Estimated by a model fitted to DFT

{"compound": "CaS(100) on a Pb2OClF(010) substrate", "method": "estimated r2SCAN+rVV10", "W_sep [J/m2]": 0.44}
{"compound": "YB4(100) on a BiOI(001) substrate", "method": "estimated r2SCAN+rVV10", "remark": "this method failed a lab check: work of separation", "W_sep [J/m2]": 0.52}